However they are worded, all statements below give machine-learned estimates of the named method's results, not calculations or measurements. Some random noise has been added.

For the Znᵢ-Be_{Si} complex in diamond cubic Si (Fd3̄m), the complex binding energy for neutral defects (positive = bound) expected from ML-estimated hybrid DFT (HSE06) is 2.3 eV.
Property: relaxed film-substrate work of separation; system: an interface holding an amount of O equivalent to 1/4 ML between Mo(110) and Sr-terminated SrHfO₃(101) (orthorhombic perovskite type) (remark: not checked against measurements); ML-estimated DFT (r2SCAN) value: about 0.5 J/m2.
The work of separation (relaxed, with the impurity staying on whichever surface gives the lower energy) that ML-estimated r²SCAN+rVV10 assigns to Ni(001) deposited over Cl at an areal density of 8.9 nm^-2 on Mg-terminated KMgF₃(001) (cubic perovskite type) (remark: this method failed a lab check: a work of adhesion's change between two substrates) is 0.4 J/m2.
Next is Se on a lattice site complexed with interstitial vanadium in Ge (germanium), where ML-estimated hybrid DFT (HSE06) puts the E_bind (isolated defects minus complex) for neutral defects at about 0.96 eV.
The ML-estimated hybrid DFT (HSE06) binding energy (positive if bound) for neutral pair from neutral constituents for a fluorine interstitial next to a tantalum interstitial (F_i–Ta_i) in wurtzite ZnO (P63mc) is 3.45 eV.
